Note: every value here is a machine-learned estimate of the named method's result; none was calculated or measured. Some random noise has been added.

Checked the ML-estimated HSE06 pair stabilization energy (energy saved by combining two neutral defects into a neutral complex) for one O atom in place of a host Mo atom and a single Au adatom in adjacent positions in the monolayer MoTe2 lattice and got about 1.5 eV.
According to ML-estimated HSE06, the pairwise binding energy for the Pt interstitial as a nearest neighbour of a single N atom replacing O in Hf0.5Zr0.5O2 in hafnia's polar orthorhombic form, with Hf and Zr in alternate (001) planes (remark: all defects neutral) equals 4.3 eV.
Applied to one Ti atom adsorbed on the sheet in the first coordination shell of one P atom in place of a host W atom in monolayer WS2, ML-estimated HSE06 gives the pair binding energy (neutral charge states, negative if unbound) as 4.7 eV.
Density functional theory with ML-estimated HSE06 puts the pair dissociation energy (energy needed to split the neutral pair into isolated neutral defects) for Sb on the O sublattice immediately neighbouring an interstitial Ag atom in rutile SnO2 at about 1.3 eV.
With ML-estimated HSE06, the neutral-state binding energy for one C atom in place of a host O atom in the first coordination shell of the Ta interstitial in HfO2 (Pca21) is 5.8 eV.
System: ZnO with a vacancy on the Zn sublattice sitting right next to Si at a site normally held by O; functional: ML-estimated HSE06; neutral binding energy (referenced to the two isolated neutral defects, positive if pairing is favoured): about 6.2 eV.
For reference, the ML-estimated HSE06 binding energy (energy released when two neutral defects form a neutral pair) for one H atom in place of a host O atom adjacent to vanadium at an interstitial site in LaAlO3 is 2.23 eV.
This section concerns an extra Ta atom between lattice sites and a single Si atom replacing Ti on neighbouring sites in rutile TiO2, whose neutral-pair binding energy in ML-estimated HSE06 is 1.7 eV.
